* melt-quenched amorphous 45.4Y2O3·39.8Sc2O3·14.8SiO2: ML-DFT-r2SCAN (remark: a learned potential made the glass) predicted band gap Eg including band-tail states 4.12 eV
* melt-quenched amorphous Mg0.49Te0.41Ti0.1O0.819N0.461: ML-DFT-r2SCAN (remark: a learned potential made the glass) predicted band gap Eg including band-tail states 2.06 eV
* amorphous Si59Y30Mg11 oxide: ML-DFT-HSE06 (remark: a learned potential made the glass) predicted band gap Eg including band-tail states 5.74 eV
* melt-quenched amorphous Te77Se23: ML-DFT-HSE06 (remark: a learned potential made the glass) predicted bandgap without tail states 1.18 eV